ML estimates for possibly hypothetical materials.

* K5(O2)Br3 in Pcca, vacancy-mediated Br self-diffusion, ion charge: 2, path: the easiest: ML-r2SCAN on a learned potential's paths migration barrier 0.60 eV